Surrogate-model predictions

With ML-estimated r2SCAN+rVV10, we obtain for Td-WTe$_{2}$(001) on top of monoclinic SrBi$_{2}$O$_{4}$(100) (remark: this method failed a lab check: work of separation) an ideal work of separation of 0.27 J m-2.
With ML-estimated r2SCAN+rVV10, we obtain for trirutile zinc antimonate (100) on top of cubic indium antimonide (100) an ideal work of separation of 0.8 J m-2.
Calculations on tetragonal TiGa$_{3}$(101) on top of orthorhombic potassium triselenide (110) with ML-estimated r2SCAN+rVV10 (remark: this method failed a lab check: work of separation) yield an ideal work of separation of 1.35 J m-2.
With ML-estimated r2SCAN+rVV10, we obtain for hexagonal beryllium(0001) on top of cubic LaRu$_{2}$(111) an ideal work of separation of 2.6 J m-2.
Calculations on hexagonal technetium(0001) on top of cubic Sc$_{3}$InN(111) with ML-estimated r2SCAN+rVV10 yield an ideal work of separation of 3.97 J m-2.
Calculations on tetragonal cadmium tin phosphide (110) on top of cubic cadmium sulfide (110) with ML-estimated r2SCAN+rVV10 yield an ideal work of separation of 1.3 J m-2.
Calculations on cubic TmAu(110) on top of cubic titanium nitride (100) with ML-estimated r2SCAN+rVV10 yield an ideal work of separation of 1.78 J m-2.
With ML-estimated r2SCAN+rVV10, we obtain for cubic strontium titanate (110) on top of orthorhombic lanthanum ferrite (100) an ideal work of separation of 2.91 J m-2.
With ML-estimated r2SCAN+rVV10, we obtain for hexagonal molybdenum ditelluride (0001) on top of hexagonal scandium oxysulfide (0001) an ideal work of separation of 0.4 J m-2.
Calculations on α-B$_{6}$O(01$\bar{1}$2) on top of cubic lanthanum nitride (100) with ML-estimated r2SCAN+rVV10 yield an ideal work of separation of 2.42 J m-2.
With ML-estimated r2SCAN+rVV10, we obtain for hexagonal titanium diboride (10$\bar{1}$2) on top of hexagonal cadmium selenide (10$\bar{1}$0) (remark: this method failed a lab check: work of separation) an ideal work of separation of 1.81 J m-2.
Calculations on hexagonal beryllium(10$\bar{1}$0) on top of monoclinic niobium diantimonide (10$\bar{1}$) with ML-estimated r2SCAN+rVV10 yield an ideal work of separation of 1.35 J m-2.
With ML-estimated r2SCAN+rVV10, we obtain for a film of cobalt aluminide (110) on potassium bromide (110) (remark: this method failed a lab check: a work of adhesion's change between two substrates) an ideal work of separation of 0.37 J m-2.
With ML-estimated r2SCAN+rVV10, we obtain for rock-salt indium monotelluride (110) on top of tetragonal Cu$_{2}$HgGeS$_{4}$(110) (remark: this method failed a lab check: work of separation) an ideal work of separation of 0.65 J m-2.
With ML-estimated r2SCAN+rVV10, we obtain for hexagonal magnesium telluride (11$\bar{2}$0) on top of tetragonal platinum(II) sulfide (101) an ideal work of separation of 0.7 J m-2.
With ML-estimated r2SCAN+rVV10, we obtain for orthorhombic Y$_{3}$Ge$_{4}$(001) on top of rhombohedral KErTe$_{2}$(0001) (remark: this method failed a lab check: work of separation) an ideal work of separation of 0.4 J m-2.
With ML-estimated r2SCAN+rVV10, we obtain for orthorhombic barium magnesium fluoride (010) on top of cubic indium phosphide (110) an ideal work of separation of 0.68 J m-2.
With ML-estimated r2SCAN+rVV10, we obtain for P-62m TaN(10-10) on Fm-3m ScB12(110) an ideal work of separation of 4.16 J m-2.
With ML-estimated r2SCAN+rVV10, we obtain for cementite-type Cr$_{3}$C(011) on top of C15 LuIr$_{2}$(100) an ideal work of separation of 4.55 J m-2.
Calculations on hexagonal dysprosium(10$\bar{1}$0) on top of rhombohedral calcium cyanamide (01$\bar{1}$2) with ML-estimated r2SCAN+rVV10 (remark: this method failed a lab check: work of separation) yield an ideal work of separation of 1.13 J m-2.
Calculations on I4/mmm TiAl3(001) on Pm-3m PdCu3(111) with ML-estimated r2SCAN+rVV10 yield an ideal work of separation of 3.64 J m-2.
With ML-estimated r2SCAN+rVV10, we obtain for orthorhombic Pd$_{3}$Te$_{2}$(010) on top of fcc gold(111) an ideal work of separation of 1.82 J m-2.
With ML-estimated r2SCAN+rVV10, we obtain for a film of titanium nitride (001) on sodium fluoride (001) (remark: this method failed a lab check: a work of adhesion's change between two substrates) an ideal work of separation of 0.4 J m-2.
Calculations on pyrite-type palladium diarsenide (111) on top of hexagonal cadmium sulfide (0001)B with ML-estimated r2SCAN+rVV10 (remark: this method failed a lab check: work of separation) yield an ideal work of separation of 1.26 J m-2.